Estimates, from a fitted model

Columns: ML-estimated formation enthalpy [eV/atom]; ML-estimated Debye temperature Θ_D [kelvin]
Cd1 Cl2 H2 O1 = -1.19 227
Au1 Co2 Mn1 = -0.08 299
orthorhombic C1 Ca1 (#63) = -0.21 399
tetragonal Ge1 O4 Sn1 (#141) = -1.95 563
Fe1 Ga2 = -0.16 401
S3 Si2 = -0.73 258
Cr2 Rh1 = -0.05 441
MnRuO4 = -1.46 567
Rb(CuTe)2 = -0.51 171
F4 Na1 Sm1 = -3.99 359
Al4 Sc1 = -0.36 490
Ho1 Mn1 = -0.07 231
Br4 Ta1 = -1.04 127
SrI₀.₅Br₁.₅ = -2.36 164
Ho1 N2 = -1.14 424
Y0.47Sc0.53N0.94 = -2.06 698
Ag2MoO3 = -1.18 257
Cl6 Cs2 Rb1 Sm1 = -2.47 153
Hf₀.₇₃Al₀.₂₇N₁.₁₅ = -1.82 506
Ca3Ir2O7 = -2.15 388
La2 O1 = -2.05 241
B1 Gd1 = -0.47 329
Cl2 O5 = -0.03 206
Cs1 Li5 N2 = -0.34 332
La₀.₁₆Gd₀.₈₄ = -0.08 168
orthorhombic Ca1 Pb1 (#63) = -0.61 168
Si4Se17 = -0.30 156
YV3O9 = -2.72 381
PdRh4 (C2/m) = 0.02 440
Cl3 N1 = 0.09 160
O12 Rb4 Sb3 = -1.53 256
Al1 Cl10 Eu2 Na1 = -2.23 190